According to ML-r2SCAN with hybrid band edges, the gallium nitride–a-Ga0.8Sr0.2O1.4 interface (remark: a learned potential made the glass; this method failed a lab check) has a CBO (insulator relative to the semiconductor) of 0.74 eV. According to ML-r2SCAN+rVV10, the silver(001)/FeSi-structured cobalt monosilicide (001) interface (remark: this method failed a lab check) has a separation work of 2.22 J/m². At the ML-r2SCAN+rVV10 with HSE06 band edges level, cadmium sulfide (110) (F-43m) on top of gallium oxide (01-12) (R-3c) shows a valence band offset ΔEv (positive if lower in the substrate) of 1.69 eV. According to ML-DFT-r2SCAN, a neutral molybdenum vacancy in hexagonal molybdenum mononitride (#187) (at the Mo-rich extreme) has a defect formation energy of -0.65 eV. According to ML-DFT-HSE06, trigonal zinc fluorogermanate (#163) has an ion-clamped dielectric constant of 2.20. At the ML-r2SCAN+rVV10 level, a bilayer of NaSnPO3F(OH) (remark: this method failed a lab check) shows a work of adhesion (Wad) of 0.565 J/m². According to ML-DFT-r2SCAN, rhombohedral ZnSn(RhO3)2 (#148) (remark: without LO-TO splitting) has a maximum zone-center phonon frequency (no LO-TO splitting) of 638 cm^-1. According to ML-r2SCAN with hybrid band edges, the single-layer molybdenum disulfide–a-Si0.6Hf0.4O2 interface (remark: a learned potential made the glass; this method failed a lab check) has a CBO (insulator relative to the semiconductor) of 2.66 eV.